Surrogate-model predictions

orthorhombic V₂C(010) on top of orthorhombic CaTi₂O₄(001)
functional: estimated r2SCAN+rVV10
work of separation: 3.48 J m-2

tetragonal HfH₂(101) on top of monoclinic Zn₂V₂O₇(110)
functional: estimated r2SCAN+rVV10
remark: this method failed a lab check: work of separation
work of separation: 2.02 J m-2

hexagonal Ru(0001) on top of monoclinic Pt₃Si(110)
functional: estimated r2SCAN+rVV10
work of separation: 4.6 J m-2

P-4m2 HgCdTe2(112) [zincblende (110)] on P-3m1 SrMg2N2(0001)
functional: estimated r2SCAN+rVV10
work of separation: 0.51 J m-2

cubic ScN(100) on top of hexagonal BeO(11-20)
functional: estimated r2SCAN+rVV10
work of separation: 2.48 J m-2

tetragonal Nb₄N₅(001) on top of cubic YN(100)
functional: estimated r2SCAN+rVV10
remark: this method failed a lab check: work of separation
work of separation: 1.99 J m-2

CoAl(110)–C-terminated W₂C(110) interface
functional: estimated r2SCAN+rVV10
remark: this method has passed no lab check, and failed one on pairs that react
work of separation: 3.23 J m-2

WC-type ZrTe(10-10) on top of tetragonal CaMoO₄(101)
functional: estimated r2SCAN+rVV10
remark: this method failed a lab check: work of separation
work of separation: 0.34 J m-2